All values below are estimates from a machine-learned model of what the named method would give, not calculations or measurements. Some random noise has been added.

Method: estimated HSE06; property: binding energy (energy released when two neutral defects form a neutral pair); structure: a single O interstitial with an interstitial Nb atom as its nearest neighbour in Cu2O; value: 2.4 eV.
Estimated HSE06 | the P_N substitutional defect immediately neighbouring the H_i defect in GaN (P63mc) | neutral complex binding energy | 0.9 eV
This section concerns polar orthorhombic HfO2 with Ru at an interstitial site sitting right next to C at a site normally held by O, whose pair binding strength (energy by which the neutral pair lies below its separate neutral constituents) in estimated HSE06 is 4.69 eV.
Here the pair binding energy (energy of the isolated neutral defects minus that of the neutral pair) for a single Co interstitial and Hf occupying one Zr site on neighbouring sites in ZrSiO4 is given by estimated HSE06 as 0.62 eV.
System: the first-neighbour pair formed by interstitial Hf and Cr at an interstitial site in polar orthorhombic HfO2; functional: estimated HSE06; pair stabilization energy (energy saved by combining two neutral defects into a neutral complex): about 0.5 eV.
With estimated HSE06, the pairwise binding energy for a single Be atom replacing Te and Pt at a site normally held by Te side by side in monolayer MoTe2 (remark: all defects neutral) is 0.6 eV.
In estimated HSE06, the defect-pair binding energy associated with the Co-on-Te substitution directly beside substitutional P on the Mo site in monolayer MoTe2 (remark: all defects neutral) is about 1.73 eV.
The estimated HSE06 pair binding energy (energy of the isolated neutral defects minus that of the neutral pair) for AlN containing interstitial Pd and Sb at a site normally held by Al as nearest neighbours is 1.06 eV.
For an interstitial Zn atom in the first coordination shell of one Ag atom in place of a host Ga atom in InGaAs2 (P-4m2), estimated HSE06 gives the neutral-pair binding energy as 2.3 eV.
[estimated HSE06] The pairwise binding energy for the nearest-neighbour configuration of the P_Se substitutional defect and Te occupying one Se site in monolayer WSe2 (remark: all defects neutral) is 0.5 eV.
The predicted complex binding energy (sum of the two neutral formation energies minus that of the neutral pair) for substitutional As on the O site with substitutional Bi on the Zr site as its nearest neighbour in monoclinic ZrO2, using estimated HSE06, is 4.1 eV.
The estimated HSE06 data give the pair dissociation energy (energy needed to split the neutral pair into isolated neutral defects) for a single Ta interstitial in the first coordination shell of Pd at an interstitial site in bixbyite Sc2O3 as 1.8 eV.
The predicted neutral-pair binding energy for the 1NN complex of the Sr_B substitutional defect with interstitial F in BN (P63/mmc), using estimated HSE06, is 1.7 eV.
We consider an extra Hf atom between lattice sites directly beside an interstitial F atom in ZnS, for which the estimated HSE06 neutral complex binding energy is about 3.8 eV.
As for a single B atom replacing Ga paired with the Cr interstitial at nearest-neighbour distance in InGaZnO4, the neutral-state binding energy with estimated HSE06 comes out at about 1.58 eV.
If estimated HSE06 is used for an extra Ti atom between lattice sites directly beside an extra Ru atom between lattice sites in MoS2 (P63/mmc) (remark: all defects neutral), the resulting pair binding energy is about 1.2 eV.
What does estimated HSE06 give for the neutral binding energy (referenced to the two isolated neutral defects, positive if pairing is favoured) of the Sc_Zn substitutional defect next to substitutional Ti on the Zn site in zinc-blende ZnTe? 0.82 eV.
If you need the defect binding energy (pair and separate parts all uncharged, positive means bound) for a defect pair in rhombohedral LaAlO3 with a vacant Al site next to one Zr atom in place of a host Al atom, estimated HSE06 gives 3.57 eV.
